Estimates only: a machine-learned model predicted what each named method would give, and no value below is a calculation or measurement. Some random noise has been added.

Evaluating the pairing energy (neutral defects, positive means attraction) for a Li_i-Cu_i pair in diamond cubic elemental silicon (Fd-3m) with ML-HSE06 gives 0.65 eV.
The relaxed separation work (lower of the values for leaving the impurity on the film or on the substrate) obtained with ML-r²SCAN+rVV10 for Al(001) on MgB2(10-11) with a sheet density of 1.2e15 boron atoms per cm² between them (remark: this method has passed no lab check, and failed one on pairs that react) is 2.36 J/m².
We consider the Al_i–Ta_i pair in cubic scandia (Ia-3), for which the ML-HSE06 binding energy (positive if they attract) (between neutral defects) is 0.09 eV.
The short answer is that the ML-HSE06 binding energy (energy cost of separating the pair) for neutral defects for the Cu-vacancy pair (Cu_i–v_Ga) in alpha-GaN is about 6.9 eV.
Modelling the complex formed by an Al-for-W substitution and a Ge-for-W substitution in 2H-WS2 with ML-HSE06, one finds that the E_bind (positive = bound) for neutral defects is 0.44 eV.
